ML estimates for possibly hypothetical materials

Pd4O2BrCl3 (space group #44), Cl interstitial (Cl_i), in the growth that favours it most
functional: ML-r²SCAN with HSE06 band edges
remark: further charges may be stable
defect formation energy at mid-gap: 1.8 eV

(100) ScBr4 surface (space group #12)
functional: ML-r²SCAN+rVV10
surface energy: 0.1 J m-2

Lu2Te3 (space group #70), Te vacancy defect (VTe), in the growth that favours it most
functional: ML-r²SCAN with HSE06 band edges
remark: further charges may be stable
defect formation energy at mid-gap: 1.6 eV

AlFe7O12 (space group #146)
functional: ML-r²SCAN+U
bulk modulus B: 210 GPa